Within ML-r2SCAN, the Pt–Mg exchange defect in MgPdPt2B in P4/mmm (charge: 0) is found to have a ΔE for site exchange of a nearby atom pair of 2.0 eV.

Within ML-r2SCAN, the Sc–Pd exchange defect in ScPd9Bi2 in P4/mmm (charge: 0) is found to have a ΔE for site exchange of a nearby atom pair of 1.0 eV.